Machine-learning estimates, not calculations

SrPd2(100)/bismuth oxychloride (001) / ML-r2SCAN+rVV10 (remark: this method failed a lab check: work of separation) / work of separation: 0.81 J/m²
magnesium ditelluride (110)/cubic cesium lead bromide (110) / ML-r2SCAN+rVV10 / work of separation: 0.51 J/m²